| Crystal | Method | n-type Schottky barrier [eV] |
|---|---|---|
| Hf(0001)/LaAlO3(10−14) (rhombohedral perovskite structure) | ML-r²SCAN+rVV10 with HSE06 band edges | 0.92 |
| Ag(111)/BeO(11−20) (wurtzite structure) | ML-r²SCAN+rVV10 with HSE06 band edges | 4.98 |
| Cr(110)/Sr-terminated SrSnO3(010) (orthorhombic perovskite structure) | ML-r²SCAN+rVV10 with HSE06 band edges | -0.05 |
| CoAl(110) on Ca-ended CaSnO3(010) (orthorhombic perovskite structure) | ML-r²SCAN+rVV10 with HSE06 band edges | 0.34 |
| Cu(001) on ZnTiO3(10−14) (ilmenite structure) | ML-r²SCAN+rVV10 with HSE06 band edges | 1.30 |
| Nb(110)/B2O3(01−11) (trigonal boria structure) | ML-r²SCAN+rVV10 with HSE06 band edges | 3.16 |
| In(101)/La2SiO5(100) (X1 oxyorthosilicate structure) | ML-r²SCAN+rVV10 with HSE06 band edges | 2.25 |
| Pt(001)/KBr(001) (rock salt structure) | ML-r²SCAN+rVV10 with HSE06 band edges | 2.69 |
| Ta(110)/MgTiO3(0001) (ilmenite structure) | ML-r²SCAN+rVV10 with HSE06 band edges | 0.44 |
| Cu(111)/GaPO4(01−12) (berlinite structure) | ML-r²SCAN+rVV10 with HSE06 band edges | 2.51 |
| NiAl(110) on ZnO(10−10) (wurtzite structure) | ML-r²SCAN+rVV10 with HSE06 band edges | -0.05 |
| Sr(111)/WO3(−101) (monoclinic tungsten trioxide structure) | ML-r²SCAN+rVV10 with HSE06 band edges | -0.06 |